Estimates, from a fitted model

Columns: ML-estimated band gap [eV]; ML-estimated static dielectric constant; ML-estimated thermal conductivity [W/(m K)]; ML-estimated incompressibility [GPa]; ML-estimated highest optical phonon frequency [cm⁻¹]
Lu2GeO4 is 3.87 12.9 2.9 123 714
titanium lead tin oxide (Ti0.65PbSn0.35O3) [No. 99] is 3.45 590 2.0 94 744
strontium rhenium hydride (SrReH9) is 3.73 8.5 2.2 26.5 2084
silver bromide (AgBr3) is 1.50 7.7 0.47 16.2 219
V0.8Cr0.2BO3 is 2.20 8.8 11 182 1282
potassium magnesium telluride (K6MgTe4) is 2.68 7.3 0.9 17.2 218
Cs1.7Rb0.3SnP2Se6 is 2.06 12.4 0.49 15.0 470
lithium indium chloride is 5.10 8.5 1.2 23.2 359